Machine-learning estimates, not calculations

With ML-r²SCAN+rVV10, we obtain for NiAs(10-10) on top of Mg4Nb2O9(0001) (remark: this method failed a lab check: work of separation) a W_sep of 0.48 J/m².

With ML-r²SCAN+rVV10, we obtain for FePt(001) on top of HoTl(111) a W_sep of 3.57 J/m².